Surrogate-model predictions

Ga on Si's site next to Ge on C's site in 4H-SiC (P63mc) was studied in ML-HSE06, where its binding energy (positive if they attract) (Ga_Si(-1) + Ge_C(+1) → Ga_Si–Ge_C(0)) equals 0.79 eV.

Within ML-predicted r2SCAN, Ti_int [+3] in ZnSe (F-43m) (zinc-blende) is found to have an activation energy for migration of 1.4 eV.